Crystal, Symmetry, System, Theory, Remark, Result
KY2AgO4, P-3m1, -, ML-DFT (r2SCAN), without LO-TO splitting, maximum zone-center phonon frequency (no LO-TO splitting) 616 cm^-1
Y2Ti2SiO9, C2/m, "(10-1) surface, from the bulk band edges", ML-hybrid DFT (HSE06), -, ionization potential (IP) 8.14 eV
Ca5YSe6, C2/m, -, ML-r²SCAN+rVV10, -, predicted bandgap energy 0.00 eV
CuSiO3, Pbcn, -, ML-r²SCAN+U, -, modulus of rigidity 39.6 GPa